ML estimates for real and hypothetical materials

At the ML-r2SCAN+rVV10 with HSE06 band edges level, the cubic CaTe(100)/tetragonal AgInSe₂(101) heterojunction shows a valence offset (film less substrate) of 0.32 eV. At the ML-r2SCAN+rVV10 with HSE06 band edges level, CuZn(110) on Sr-ended SrZrO3(010) (orthorhombic perovskite structure) shows an electron barrier of 2.14 eV. At the ML-PBE0 level, Pr₂O₃ in #38 (remark: without LO-TO splitting) shows a top optical phonon of 522 cm⁻¹. According to ML-HSE06 with spin–orbit coupling, the Al₀.₅₆₂₅Ga₀.₄₃₇₅As/Al₀.₀₆₂₅Ga₀.₉₃₇₅As₀.₄₃₇₅Sb₀.₅₆₂₅ heterojunction, pseudomorphic on InP(001) (remark: this method failed a lab check) has a hole barrier from the first layer into the second of -0.58 eV. At the ML-HSE06 hybrid DFT level, amorphous As₀.₃₇Sb₀.₂₉S₀.₃₄ (remark: a learned potential made the glass) shows a predicted gap without tail states of 1.81 eV. According to ML-r2SCAN meta-GGA, BiNb₆Sb in #69 has a shear modulus of 61 GPa. At the ML-r2SCAN meta-GGA level, In₆Ge₈Sn in #148 shows a plasma frequency of 2.86 eV. According to ML-r2SCAN meta-GGA, GaSrNaTeO₆ in #82 (remark: without LO-TO splitting) has a top optical phonon of 784 cm⁻¹. According to ML-r2SCAN meta-GGA, ScGaTi₃ in #221 has a bulk modulus of 99 GPa. According to ML-r2SCAN meta-GGA, Rh₄La₂Ge₃As in #164 has an energy of formation of -0.96 eV per atom. According to ML-r2SCAN+rVV10 with HSE06 band edges, the hexagonal BN(0001)/cubic CoAl₂O₄(110) heterojunction, lattice match 2 has a valence offset (film less substrate) of 0.48 eV. According to ML-r2SCAN+rVV10, K2SnS3 in C2/m has a mean lattice thermal conductivity with one isotope of each element at 300 K by the Boltzmann equation in r2SCAN of 1.02 W/(m K). At the ML-HSE06 with spin–orbit coupling level, the In₀.₈₁₂₅Ga₀.₁₈₇₅As/In₀.₃₇₅Al₀.₆₂₅As₀.₇₅P₀.₂₅ heterojunction, pseudomorphic on AlAs₀.₈₁₂₅P₀.₁₈₇₅(001) (remark: this method failed a lab check) shows a hole barrier from the first layer into the second of 0.59 eV. According to ML-r2SCAN meta-GGA, the (010) face of Zn₃RhSc₄ in #47 has a work function of 3.81 eV. At the ML-r2SCAN meta-GGA level, CoLi2O4 in Pnnm shows an energy of formation of -1.34 eV per atom. According to ML-r2SCAN+rVV10 with HSE06 band edges, the rhombohedral Bi₂GeTe₄(0001)/cubic BaSnO₃(110) heterojunction has a valence offset (film less substrate) of 2.31 eV. According to ML-r2SCAN+rVV10, amorphous Zn₀.₄Al₀.₃₉In₀.₂₁O₁.₃ (remark: a learned potential made the glass) has a Young's modulus of 110 GPa. According to ML-r2SCAN meta-GGA, ZrPt₆PuO₁₆ in #166 has an electronic permittivity of 7.25. At the ML-r2SCAN meta-GGA level, SnAg₂Se₂ in #166 shows a plasma frequency of 1.54 eV. According to ML-r2SCAN+rVV10 with HSE06 band edges, the layered LiNbO₂(0001)/cubic MgS(100) heterojunction has a valence offset (film less substrate) of 3.45 eV. At the ML-r2SCAN+U level, Mg30ZnTiO32 in P4/mmm shows a predicted band gap of 1.47 eV. At the ML-r2SCAN+rVV10 level, amorphous Zr₀.₃₃C₀.₁₅N₀.₅₂ (ρ = 2.818 g/cm³) (remark: a learned potential made the glass) shows a formation energy of -1.27 eV/atom. At the ML-r2SCAN meta-GGA level, Ti₂PbBaO₆ in #107 shows a predicted band gap of 2.40 eV. According to ML-r2SCAN with hybrid band edges, an amorphous Mg₀.₇Hf₀.₃O₁.₃ gate dielectric on 4H-SiC (remark: a learned potential made the glass; this method failed a lab check) has an electron barrier of 0.35 eV. At the ML-r2SCAN+U level, the (0001) face of NiGeWO₆ in #149 shows an ionization potential of 7.20 eV. According to an ML model of the study of adsorption in HSE06 (starting from r2SCAN's structures), the (100) face of TaSi in #198 has an adsorption energy of F by HSE06 of -1.74 eV. According to ML-r2SCAN with HSE06's shift, amorphous B₀.₇₁Ca₀.₂₉O₁.₃₅₅ (remark: a learned potential made the glass; this method failed a lab check) has a predicted Tauc gap of 6.92 eV. At the ML-r2SCAN meta-GGA level, Hg₂ZnS₃ in #9 (at 300 K) shows an isotopically pure lattice thermal conductivity of 0.63 W/(m K). At the ML-r2SCAN with HSE06 band edges level, a PtSn/diamond(001) Schottky contact (remark: this method failed a lab check) shows an electron barrier of 4.59 eV. At the ML-r2SCAN meta-GGA level, Cu and Se on each other's sites in RbGd2CuSeS3 in Cmcm (charge: 0) shows an energy to exchange two nearby atoms of 3.88 eV. According to ML-r2SCANh, NdSbO₃ in #164 (remark: 4f levels left out) has a predicted band gap of 3.86 eV. According to ML-r2SCAN+U, the (01-12) face of BaNi₃C₄O₁₂ in #155 has a surface energy of 0.64 J/m².